ZnTi₅O₁₁ (P2₁/c), Nb_Ti defect / an ML model of the study of a defect (r2SCAN, against HSE06's band edges) (remark: further charges may be stable) / defect's formation energy in mid-gap, under the growth that favours it -0.45 eV
BiMg2RhO6 (R3), La on Mg's site, in the growth that favours it most / ML-r2SCAN with HSE06 band edges (remark: further charges may be stable) / formation energy with Fermi level in mid gap 1.71 eV
Ge₂Te₃ (C2/m), Geᵢ defect, in the growth that favours it most / ML-r2SCAN with HSE06 band edges (remark: further charges may be stable) / formation energy with Fermi level in mid gap 0.93 eV
Mg₂CdBe₂Te₅ (C2), Cu_Te defect / an ML model of the study of a defect (r2SCAN+rVV10, against HSE06's band edges, with one trapped carrier's self-interaction removed) (remark: further charges may be stable) / defect's formation energy in mid-gap, under the growth that favours it 2.57 eV
GaTaO₄ (Pbcn), Hᵢ defect / an ML model of the study of a defect (r2SCAN, against HSE06's band edges, with one trapped carrier's self-interaction removed) (remark: further charges may be stable) / defect's formation energy in mid-gap, under the growth that favours it -0.07 eV
SrCuSbOSe₂ (P2₁/m), Au_Cu defect, in the growth that favours it most / ML-r2SCAN with HSE06 band edges (remark: further charges may be stable) / formation energy with Fermi level in mid gap 0.65 eV
Na6MgScAl3SnO12 (C2), C on O's site / an ML model of the study of a defect (r2SCAN, against HSE06's band edges, with one trapped carrier's self-interaction removed) (remark: further charges may be stable) / defect's formation energy in mid-gap, under the growth that favours it 5.52 eV
SiO2 (Ibam), N on O's site / an ML model of the study of a defect (r2SCAN, against HSE06's band edges) (remark: further charges may be stable) / defect's formation energy in mid-gap, under the growth that favours it 2.44 eV
Cd₂ZnTe₃ (Cc), Na_Zn defect / an ML model of the study of a defect (r2SCAN+rVV10, against HSE06's band edges) (remark: further charges may be stable) / defect's formation energy in mid-gap, under the growth that favours it 0.49 eV
Cu₃In₂GaSe₆ (C2), Mg_Cu defect / an ML model of the study of a defect (r2SCAN, against HSE06's band edges) (remark: further charges may be stable) / defect's formation energy in mid-gap, under the growth that favours it 0.13 eV
InAl4Sb5 (Imm2), Mg on Al's site, in the growth that favours it most / ML-r2SCAN+rVV10 with HSE06 band edges (remark: further charges may be stable) / formation energy with Fermi level in mid gap 0.04 eV
MgP₂ (P4₃2₁2), Si_P defect, in the growth that favours it most / ML-r2SCAN with HSE06 band edges (remark: further charges may be stable) / formation energy with Fermi level in mid gap 1.84 eV
La3CuSiS7 (P63), Ni on Cu's site, in the growth that favours it most / ML-r2SCAN with HSE06 band edges (remark: further charges may be stable) / formation energy with Fermi level in mid gap 0.32 eV
NaErP₂S₆ (P-31c), N_S defect, in the growth that favours it most / ML-r2SCAN with HSE06 band edges (remark: further charges may be stable) / formation energy with Fermi level in mid gap 1.47 eV
Cs₂PbGeBr₆ (Fm-3m), In_Ge defect / an ML model of the study of a defect (r2SCAN+rVV10, against HSE06's band edges) (remark: further charges may be stable) / defect's formation energy in mid-gap, under the growth that favours it -0.02 eV
Cs₃NaCu₂Te₂S (Cmcm), F_S defect, in the growth that favours it most / ML-r2SCAN+rVV10 with HSE06 band edges (remark: further charges may be stable) / formation energy with Fermi level in mid gap 2.14 eV
Sr3InGaO6 (R3m), In on Sr's site, in the growth that favours it most / ML-r2SCAN with HSE06 band edges (remark: further charges may be stable) / formation energy with Fermi level in mid gap 0.14 eV
GaAlSbAs (R3m), interstitial Mg / an ML model of the study of a defect (r2SCAN, against HSE06's band edges) (remark: further charges may be stable) / defect's formation energy in mid-gap, under the growth that favours it 1.56 eV
La2Hf2O5Se2 (I4/mmm), Ir on Hf's site, in the growth that favours it most / ML-r2SCAN with HSE06 band edges (remark: further charges may be stable) / formation energy with Fermi level in mid gap 2.24 eV
Ba3Lu2O6 (I4/mmm), interstitial Mg / an ML model of the study of a defect (r2SCAN, against HSE06's band edges) (remark: further charges may be stable) / defect's formation energy in mid-gap, under the growth that favours it -0.83 eV
TiS₂ (P-3m1), As_S defect, in the growth that favours it most / ML-r2SCAN+rVV10 with HSE06 band edges (remark: further charges may be stable) / formation energy with Fermi level in mid gap 1.33 eV
ZnO (P6₃mc), Hᵢ defect / an ML model of the study of a defect (r2SCAN, against HSE06's band edges) (remark: further charges may be stable) / defect's formation energy in mid-gap, under the growth that favours it 0.61 eV
pyrochlore Y₂Pt₂O₇, Cd_Y defect / an ML model of the study of a defect (r2SCAN+rVV10, against HSE06's band edges, with one trapped carrier's self-interaction removed) (remark: further charges may be stable) / defect's formation energy in mid-gap, under the growth that favours it 0.17 eV
Zn₈O₇S (F-43m), Va_S defect, in the growth that favours it most / ML-r2SCAN with HSE06 band edges (remark: further charges may be stable) / formation energy with Fermi level in mid gap 0.61 eV